Neural-network predictions (not first-principles results)

* Fe2Ni5Au in P4/mmm: ML-DFT (r2SCAN) estimated band gap E<sub>g</sub> 0.00 eV
* Pb(111) on SiO2(110) (rutile structure): ML-r2SCAN+rVV10 with HSE06 band edges φ<sub>Bn</sub> 2.66 eV
* NiYTa metallic glass (atomic ratio Ni:Y:Ta = 55:32:13): ML-DFT (r2SCAN) (remark: a learned potential made the glass) formation energy -0.19 eV atom⁻¹
* MgS<sub>5</sub>Zn<sub>4</sub> in I-4, tetragonal, Al<sub>Mg</sub>: an ML model of the study of a defect (r2SCAN, against HSE06's band edges) (remark: further charges may be stable) formation energy of the defect with the Fermi level at mid-gap, under growth conditions that favour it -0.52 eV
* a-HfO<sub>2</sub> with a crystalline Hf<sub>3</sub>RuN<sub>4</sub> overlayer: ML-DFT (r2SCAN) (remark: a learned potential made the glass) rigid work of separation 2.27 J/m^2
* Fe<sub>5</sub>K<sub>5</sub>Ni<sub>2</sub>O<sub>12</sub> in Cm, monoclinic, neutral Vac<sub>O</sub>, O-rich: ML-r2SCAN+U E<sub>form</sub> 3.71 eV
* Mn<sub>17</sub>Os<sub>12</sub> in I-43m, cubic: ML-DFT (r2SCAN) ħω_p 1.60 eV
* MnPd2O6 in P-31m, Pd vacancy, in the growth that favours it most: ML-r2SCAN with HSE06 band edges (remark: further charges may be stable) midgap formation energy 5.07 eV
* Nb2SbO7F in Cmmm, (131) surface: ML-DFT (r2SCAN) surface energy 0.84 J/m^2
* 1L GaTe/In(101) interface: ML-r2SCAN+rVV10 unrelaxed W<sub>sep</sub> 0.34 J/m^2
* V<sub>2</sub>C(111) covered by Na(110): ML-r2SCAN+rVV10 (remark: this method failed a lab check) interface separation energy 1.29 J/m^2
* Ga<sub>2</sub>InNb<sub>10</sub>Ti<sub>6</sub> in I4/mcm, tetragonal: ML-DFT (r2SCAN) bulk modulus B 144 GPa